Estimates, from a fitted model

Table. ML-estimated volume per atom [Å³/atom].
TaSi1.88Pb0.12 is 15.02
CaIr2Si2 is 16.50
rubidium cesium niobium arsenide RbCs6NbAs4 is 41.0
LaH5C5SClTe2 is 17.18
intermetallic BaYb2Ga2 is 30.4
ordered GaSb0.75P0.25 is 26.2
NdO7Rb3Si2 is 16.97
zinc gallium sulfide Zn2Ga2S5 (R3m) is 20.0